Note: every value here is a machine-learned estimate of the named method's result; none was calculated or measured. Some random noise has been added.

For the complex binding energy (neutral pair from neutral constituents, positive if bound) for Co on Cu's site next to Sr on Cu's site in Cu2O (Pn-3m), the ML-HSE value is 0.96 eV.
Within the ML-HSE approximation, the binding energy (positive if they attract) (between neutral defects) for a nearest-neighbor Mn_B–Ti_i pair in zinc blende boron nitride takes the value 1.33 eV.
For the nickel-vacancy pair (NiZr–VO) in monoclinic ZrO2, we find the ML-HSE binding energy of the complex for neutral defects (energy cost of separating the pair) to be 4.7 eV.
ML-HSE predicts the binding energy (positive if they attract) (between neutral defects) for the complex formed by a B interstitial and an O interstitial (B<sub>i</sub>–O<sub>i</sub>) in B3 AlAs to be 3.42 eV.
Next is Mn on B's site next to O on N's site in h-BN (P63/mmc), where ML-HSE puts the binding energy (positive if they attract) (between neutral defects) at 2.2 eV.
For F at an interstitial site adjacent to Pd at an interstitial site (F_i–Pd_i) in rutile titania, ML-HSE gives the binding energy of the complex (neutral pair from neutral constituents, isolated defects minus complex) as 3.0 eV.
